A fitted model's guesses for real and hypothetical materials (not simulated directly)

We ran ML-r2SCAN+U on CdTiO₃ (R-3) (at 300 K) and found that its ω at 90% κ_ph accumulation is 191 cm⁻¹. We ran ML-r2SCAN+U on Ca₅Mg₃Ni₂O₁₅ (P2) (at 300 K) and found that its ω at 90% κ_ph accumulation is 203 cm⁻¹. When RbLiPrNbO₅ (P4/nmm) (at 300 K) is calculated with ML-r2SCAN, the ω at 90% κ_ph accumulation is 322 cm⁻¹. When Sr4RaF10 (I4/m) (at 300 K) is calculated with ML-r2SCAN, the ω at 90% κ_ph accumulation is 128 cm⁻¹. We ran ML-r2SCAN on SrGa2O4 (Cc) (at 300 K) and found that its ω at 90% κ_ph accumulation is 157 cm⁻¹. We ran ML-r2SCAN on MgCd₄O₅ (I-4) (at 300 K) and found that its ω at 90% κ_ph accumulation is 103 cm⁻¹. We ran ML-r2SCAN on double perovskite Ca₂InOsO₆ (at 300 K) and found that its ω at 90% κ_ph accumulation is 176 cm⁻¹. We ran ML-r2SCAN on BaGe(BO₃)₂ (R-3) (at 300 K) and found that its ω at 90% κ_ph accumulation is 245 cm⁻¹. When AcAlTeO₆ (C2/m) (at 300 K) is calculated with ML-r2SCAN, the ω at 90% κ_ph accumulation is 223 cm⁻¹. When EuI₂ (Pnma) (at 300 K) is calculated with ML-r2SCAN+rVV10, the ω at 90% κ_ph accumulation is 65.3 cm⁻¹. We ran ML-r2SCAN+rVV10 on SrMnSeCl₃O₃ (P-1) (at 300 K) and found that its ω at 90% κ_ph accumulation is 161 cm⁻¹. When CaTeCl₆ (R-3) (at 300 K) is calculated with ML-r2SCAN+U, the ω at 90% κ_ph accumulation is 137 cm⁻¹.